Estimated by a model fitted to DFT

At the ML-HSE06 level, B on Si's site next to Sc on Si's site in α-quartz SiO2 (P3221) (remark: shallow levels aren't counted) shows a transition level above valence band (+1/0) of 0.38 eV.

At the surrogate HSE06 level, the Sn_Si-Ag_Si complex in HfSiO₄ (I4₁/amd, No. 141) shows a binding energy (positive if they attract) (Ag_Si(+1) + Sn_Si(+1) → Ag_Si–Sn_Si(+2)) of 0 eV.

According to ML-estimated HSE06, the W_Ga-Ca_Ga complex in 3C-GaP (remark: shallow levels aren't counted) has a transition level below conduction band (+1/0) of 1.34 eV.

At the ML-predicted HSE06 level, the Lu_C-Cu_C complex in diamond (C) shows a binding energy (positive if they attract) (Cu_C(0) + Lu_C(+1) → Cu_C–Lu_C(+1)) of 6.36 eV.

At the ML-predicted HSE06 level, the Fe_Mg-F_O complex in rocksalt MgO shows a binding energy (positive if they attract) (F_O(+1) + Fe_Mg(+1) → F_O–Fe_Mg(+2)) of -0.55 eV.

According to ML-HSE06, S on O's site next to Y on Hf's site in monoclinic HfO2 (P21/c) (remark: shallow levels aren't counted) has a transition level above valence band (+5/+3) of 1.23 eV.

At the surrogate HSE06 level, F migration by the vacancy mechanism in SiC (F-43m) (3C, on C's site, paired with a vacancy of C, charge -1) shows a migration barrier of 4.04 eV.

According to surrogate HSE06, Liᵢ diffusion in bulk 2H-WS₂ (P6₃/mmc, No. 194) (q = +1) has a migration barrier of 0.54 eV.

At the surrogate HSE06 level, the Mg_In-Fe_In complex in zincblende InP (remark: shallow levels aren't counted) shows a transition level above valence band (0/-1) of 0.19 eV.

According to ML-predicted HSE06, the Hᵢ-Li_Al complex in sapphire (Al₂O₃) has a binding energy (positive if they attract) (Fermi level at mid-gap) of 1.7 eV.

At the ML-predicted HSE06 level, Mg on Ca's site next to Na on Ca's site in CaF2 (Fm-3m) shows a binding energy (positive if they attract) (Mg_Ca(0) + Na_Ca(0) → Mg_Ca–Na_Ca(0)) of 0.42 eV.

At the estimated HSE06 level, the V_O-In_Ce complex in cubic CeO₂ shows a binding energy (positive if they attract) (between neutral defects) of 2.99 eV.

According to ML-predicted HSE06, diffusion of Si-site Cd via Si vacancies in diamond-cubic Si (Fd3̄m, No. 227) (q = 0) has a migration barrier of 1.66 eV.

According to ML-estimated HSE06, Y on Ga's site next to a vacancy of Ga in wurtzite GaN (P63mc) (remark: shallow levels aren't counted) has a transition level above valence band (0/-1) of 1.46 eV.

At the ML-estimated HSE06 level, the Ta_Si-Li_Si complex in β-Si₃N₄ (P6₃/m, No. 176) shows a binding energy (positive if they attract) (between neutral defects) of 4.33 eV.

At the ML-estimated HSE06 level, the Sc_Al-Ca_Al complex in w-AlN shows a binding energy (positive if they attract) (Fermi level at the conduction band's bottom) of -0.04 eV.